Surrogate-model predictions

estimated r2SCAN+rVV10 gives WSi2(001) on top of InGaSb2(001) [zincblende (100)] (remark: this method failed a lab check: work of separation) a work of separation W_sep of 1.59 J m-2.
estimated r2SCAN+rVV10 gives P4/mmm NbIr(100) on I4/mmm In(101) a work of separation W_sep of 3.43 J m-2.
estimated r2SCAN+rVV10 gives Nb2Se3(10-1) on top of PrMg(111) a work of separation W_sep of 1.63 J m-2.
estimated r2SCAN+rVV10 predicts that Cmcm CaAg(001) on R-3c InF3(01-12) (remark: this method failed a lab check: work of separation) has a work of separation W_sep of 2.63 J m-2.
estimated r2SCAN+rVV10 gives Ni3S2(01-12) on top of Zr5Te4(100) a work of separation W_sep of 1.92 J m-2.
estimated r2SCAN+rVV10 predicts that Au(110) on top of ScB12(110) has a work of separation W_sep of 3.12 J m-2.
estimated r2SCAN+rVV10 predicts that ThGe(100) on top of hexagonal BN(0001) (remark: this method failed a lab check: work of separation) has a work of separation W_sep of 0.4 J m-2.
estimated r2SCAN+rVV10 predicts that Ag(110) on top of monoclinic HfZrO4(001) [ferroelectric hafnia (100)] (remark: this method failed a lab check: work of separation) has a work of separation W_sep of 0.83 J m-2.
estimated r2SCAN+rVV10 gives MoSi2(001) on top of Cr(110) a work of separation W_sep of 3.8 J m-2.
estimated r2SCAN+rVV10 predicts that Ti6O(0001) on top of TbZn(110) has a work of separation W_sep of 3.12 J m-2.
estimated r2SCAN+rVV10 predicts that Pm-3m YPd3(110) on P3121 GeO2(10-10) (remark: this method failed a lab check: work of separation) has a work of separation W_sep of 3.29 J m-2.
estimated r2SCAN+rVV10 predicts that Pm-3m TaIr3(111) on F-43m AgI(111)B (remark: this method failed a lab check: work of separation) has a work of separation W_sep of 1.45 J m-2.